Estimated by a model fitted to DFT

4H-SiC (P63mc), La on C's site next to interstitial Fe by ML-estimated HSE06 hybrid DFT -> pair binding energy (La_C^{0} + Fe_i^{+1} ⇌ (La_C–Fe_i)^{+1}, energy cost of separating the pair) 1.15 eV
monoclinic HfO2, La–Ag defect pair (La_Hf–Ag_Hf) by ML-estimated HSE06 hybrid DFT -> pair binding energy (Ag_Hf^{+1} + La_Hf^{0} ⇌ (Ag_Hf–La_Hf)^{+1}, energy cost of separating the pair) 0.94 eV
wurtzite ZnO (P63mc, hexagonal), N–Mo defect pair (N_i–Mo_Zn) by ML-HSE06 hybrid DFT -> pair binding energy (Mo_Zn^{+2} + N_i^{0} ⇌ (Mo_Zn–N_i)^{+2}, energy cost of separating the pair) 1.42 eV
B1 N1 (F-43m, cubic), S–Ga defect pair (S_N–Ga_N) by ML-estimated HSE06 hybrid DFT -> pair binding energy (Ga_N^{+1} + S_N^{+1} ⇌ (Ga_N–S_N)^{+2}, energy cost of separating the pair) -0.48 eV
wurtzite GaN (P63mc, hexagonal), Ni–S defect pair (Ni_i–S_N) by ML-predicted HSE06 hybrid DFT -> pair binding energy (S_N^{+1} + Ni_i^{+1} ⇌ (S_N–Ni_i)^{+2}, energy cost of separating the pair) -0.62 eV
diamond cubic Si (Fd-3m, cubic), interstitial vanadium atom next to Al on a lattice site by ML-HSE06 hybrid DFT -> pair binding energy (Al_Si^{-1} + vanadium_i^{+2} ⇌ (Al_Si–vanadium_i)^{+1}, energy cost of separating the pair) 1.17 eV
Ga1 In1 O4 Zn1 (P2/m, monoclinic), Sb–Ca defect pair (Sb_Zn–Ca_In), an ordered alloy by ML-estimated HSE06 hybrid DFT -> pair binding energy (Ca_In^{-1} + Sb_Zn^{+1} ⇌ (Ca_In–Sb_Zn)^{0}, energy cost of separating the pair) 0.4 eV
monoclinic ZrO2 (P21/c), C on Zr's site next to interstitial Cr by surrogate HSE06 hybrid DFT -> pair binding energy (C_Zr^{+2} + Cr_i^{+3} ⇌ (C_Zr–Cr_i)^{+5}, energy cost of separating the pair) 0.91 eV
alpha-quartz SiO2 (P3221, trigonal), H–vacancy defect pair (H_i–V_O) by surrogate HSE06 hybrid DFT -> pair binding energy (V_O^{0} + H_i^{0} ⇌ (V_O–H_i)^{0}, energy cost of separating the pair) 1.08 eV
bixbyite In2O3 (Ia-3, cubic), Mn–F defect pair (Mn_i–F_i) by ML-predicted HSE06 hybrid DFT -> pair binding energy (F_i^{-1} + Mn_i^{+3} ⇌ (F_i–Mn_i)^{+2}, energy cost of separating the pair) 1.33 eV
α-Al2O3 (R-3c), S on O's site next to interstitial K by estimated HSE06 hybrid DFT -> pair binding energy (S_O^{+4} + K_i^{+1} ⇌ (S_O–K_i)^{+5}, energy cost of separating the pair) -1.03 eV